| compound | theory | remark | static dielectric constant |
|---|---|---|---|
| amorphous Sb15Ti13Se72 | ML-DFT-r2SCAN | a learned potential made the glass | 19.4 |